These calculated values have been blurred a little, so none is exact.

Note that the approximate DFT-HSE06 energy relative to the main interface site (in place of Ge, in the interior of Si0.75Ge0.25) for C in place of Ge or Si at the interface of Si0.75Ge0.25 on Si(001) (1.69×10¹⁴ per cm²) (remark: the alloy is an ordered stand-in) is 0.1 eV.
System: Fm-3m YN(100) on F-43m GaAs(100); functional: approximate r2SCAN+rVV10 with HSE06 band edges; valence offset (film less substrate): -1.38 eV.
The approximate HSE06 + SOC prediction for the shift of the electron barrier of sample 4 of the a-Ti0.33(Si,Ge)0.67/Si0.5Ge0.5 contact stack with As in place of Ge in the film (site 5, coordination shell of 3 Ti, 2 Ge and 1 Si) is -0.2 eV.
System: a Mg-for-Ga substitution next to a Ga vacancy defect (Mg_Ga–Vac_Ga) in wurtzite GaN (remark: the host may rearrange around Mg_Ga–v_Ga(0); Mg_Ga–v_Ga can rearrange into a lower defect); functional: approximate DFT-HSE06; transition level above valence band (0/-1): about 1.03 eV.
Note that the approximate DFT-HSE06 metastable transition level below conduction band (0/-1) for a Sn-for-Al substitution (Sn_Al) in w-AlN is 0.84 eV.
The approximate DFT-r2SCAN value of the upper bound on the migration barrier (in all three dimensions) for Sn migration by the interstitial mechanism in La2O3 (P-3m1, hexagonal, charge 0) is about 1.9 eV.
If approximate r2SCAN+rVV10 is used for a Sr2Nb5O9 (001)/lanthanum yttrium oxide (100) stack (remark: this method failed a lab check: work of separation), the resulting work of separation is 1.75 J/m².
Turning to a C-for-O substitution next to a Nb-for-Zr substitution (C_O–Nb_Zr) in baddeleyite (ZrO2) (remark: the host may rearrange around C_O–Nb_Zr(+5); C_O–Nb_Zr(+5) may not be converged), the approximate DFT-HSE06 metastable transition level below conduction band (+5/+4) amounts to about 3.13 eV.
The upper bound on the migration barrier (in all three dimensions) for Ru migration by the vacancy mechanism in TaN (P-6m2, WC-type, on Ta's site, paired with a vacancy of Ta) (remark: 2 of the search's elastic bands or relaxations gave no result, which could hide a lower path), according to approximate DFT-r2SCAN, is about 4.78 eV.
The approximate DFT-HSE06 binding energy (positive if they attract) (between neutral defects) for a Be-for-B substitution next to a Be-for-B substitution (Be_B–Be_B) in hexagonal BN is 0.29 eV.
Based on approximate DFT-HSE06, the metastable transition level below conduction band (+2/+1) for P on Si's site next to interstitial F in 4H-SiC (P63mc) is estimated at 1.5 eV.
